Estimates for ideal, clean interfaces

I-4 Ti3Ge(101) on P63/mmc Ti2GaN(0001) was studied in ML-predicted r2SCAN+rVV10, where its ideal work of separation equals 4.1 J m-2.